Estimated by a model fitted to DFT

surrogate r2SCAN+rVV10 run on cubic TiW(111) [bcc (111)] on a cubic Co2MnAl(110) substrate finished: ideal work of separation = 4.18 J/m2